crystal	symmetry	case	theory	remark	result
tetragonal Ca₂Cd₂Cu₄Si₃Te₂S₁₀	I-42d, tetragonal	-	ML-r2SCAN	-	me* 0.33 m_0
amorphous SiO2/HfO2 with an oxide layer of 75% Tb and 25% B	-	-	ML-r2SCAN	a learned potential made the glass; this method failed a lab check; the HfO2 is largely crystalline	Vth shift -0.330 V
orthorhombic Mn₃O₂Te	Ibam, orthorhombic	-	ML-HSE06	-	estimated band gap 1.59 eV
tetragonal Mg₃Cu₆Ge₉Pb₂Se₂₀	I-4, tetragonal	substitutional zinc on the copper site	ML-HSE06	further charges may be stable	(0/+1) level relative to the valence band maximum 1.23 eV
rhombohedral MnOsO₃	R3, rhombohedral	(11-20) face	ML-r2SCAN	-	surface energy γ 1.34 J m-2
amorphous Y67Nb33 oxide	-	-	ML-r2SCAN+rVV10	a learned potential made the glass	Young's modulus of elasticity 107 GPa
monoclinic GaSe₂	Pm, monoclinic	gallium vacancy defect	ML-r2SCAN+rVV10 with HSE06 band edges	further charges may be stable	(−1/0) level relative to the valence band maximum 0.28 eV
CaLaCuSe2S	Cmcm	-	ML-r2SCAN	-	modulus of rigidity 25.3 GPa
a-Zr₂₆Al₉.₄Sc₂.₃O₄₈N₁₄.₃	-	-	ML-r2SCAN with HSE06's shift	a learned potential made the glass; this method failed a lab check	estimated Tauc band gap 3.72 eV
monoclinic C₁₂H₂₃NO₄	Cc, monoclinic	-	ML-HSE06	-	optical dielectric constant 2.30
orthorhombic Ag₂RuO₃	P2₁2₁2₁, orthorhombic	substitutional gadolinium on the ruthenium site	ML-HSE06	further charges may be stable; 4f levels left out	(0/+1) level relative to the valence band maximum 0.51 eV
tetragonal LaAuIn₃	I4mm, tetragonal	-	ML-r2SCAN	-	modulus of rigidity 28.2 GPa
CdSiAs2	I-42d	Si on Cd's site, in the growth that favours it most	ML-r2SCAN with HSE06 band edges	further charges may be stable	formation energy (EF = Eg/2) 1.71 eV
triclinic Ba₃BiScTe₂S₄	P-1, triclinic	-	ML-r2SCAN	-	bulk elastic modulus 41.2 GPa
triclinic InSc₅S₈	P1, triclinic	-	ML-r2SCAN	-	me* 1.11 m_0
Na(110)/bixbyite-type In₂O₃(110)	-	-	ML-r2SCAN+rVV10	this method failed a lab check	interface separation energy 1.56 J m-2